To the reader: each result here is what a machine-learned model estimates the named functional would give, not a calculation or measurement. Some random noise has been added.

Going by ML-estimated HSE06, the pairing energy (isolated neutral defects minus neutral pair, positive if bound) for Si2N2O (Cmc21) containing the W_i defect and Ge substituting for Si as nearest neighbours should be 0.4 eV.
[ML-estimated HSE06] The pairing energy (isolated neutral defects minus neutral pair, positive if bound) for a defect pair in rock-salt MgO with a single Pd interstitial next to the Hf_i defect is about 3.4 eV.
The pair binding energy (energy of the isolated neutral defects minus that of the neutral pair) that ML-estimated HSE06 assigns to a monovacancy adjacent to the Re-on-C substitution in diamond is 7.6 eV.
For the Be-on-Mg substitution and As occupying one O site on neighbouring sites in rock-salt MgO, ML-estimated HSE06 gives the binding energy (cost of moving the two defects far apart, all species neutral) as about 1.4 eV.
In the case of the nearest-neighbour configuration of the As-on-O substitution and the Sn-on-La substitution in La2O3 (P-3m1), the neutral-state binding energy from ML-estimated HSE06 is about 4.11 eV.
As for the Sc_i defect immediately neighbouring Li substituting for W in bulk 2H-WSe2, the pair binding energy (energy of the isolated neutral defects minus that of the neutral pair) with ML-estimated HSE06 comes out at 4.16 eV.
For the pair binding energy (neutral charge states, negative if unbound) of one Na atom in an interstitial position next to Mn at an interstitial site in BAs, ML-estimated HSE06 yields 1.0 eV.
Note on an empty Mo lattice site as a nearest neighbour of the Zn adatom in monolayer MoS2: binding energy (neutral pair relative to its separate neutral parts, positive if bound) with ML-estimated HSE06 is 4.3 eV.
